Estimates from a network trained on simulations for materials that may not exist (not simulated directly).

crystal; symmetry; method; absorptive part of the interband relative permittivity at 1.5 eV
La2CrZn2; P4/mbm; ML-r2SCAN; 26.8
SrMg2Zn2; C2/m; ML-r2SCAN; 16.6